Estimated by a model fitted to DFT

Within ML-HSE06, B in place of one C atom paired with a H_i interstitial in cubic diamond (C) is found to have a pair binding energy (B_C(-1) + H_i(+1) → B_C–H_i(0)) of 2.07 eV.
The +1 state of the interstitial Mn atom in HfSiO4 (zircon-type) was studied in ML-predicted HSE06, where its kinetic barrier to long-range diffusion equals 0.57 eV.
Within ML-predicted HSE06, a silicon atom occupying an aluminum site beside scandium at an aluminum site in α-Al2O3 is found to have a charge-neutral pair binding energy of 0.6 eV.
The 1NN complex of Si at a site normally held by B with Cd at a site normally held by B in bulk hexagonal BN was studied in surrogate HSE06, where its binding energy when E_F lies at mid-gap equals 1.31 eV.
C on interstitial sites, q = +2 in Si in Fd-3m (diamond-cubic) was studied in ML-HSE06, where its migration barrier equals 0.91 eV.
C on O's site next to Y on La's site in hexagonal La2O3 was studied in surrogate HSE06 (remark: shallow levels aren't counted), where its distance of the +6/+4 level below the conduction band equals 2.8 eV.
Within ML-predicted HSE06, a complex of substitutional C on the O sublattice and a Cl_i interstitial in rutile GeO2 in P42/mnm is found to have a binding energy for C_O(+2) + Cl_i(+1) → C_O–Cl_i(+3) of 1.42 eV.
Within ML-estimated HSE06, a single Se atom replacing S with substitutional Al on the W site as its nearest neighbour in 2H-WS2 in P63/mmc is found to have a binding energy (positive if they attract) (Al_W(-2) + Se_S(0) → Al_W–Se_S(-2)) of 0 eV.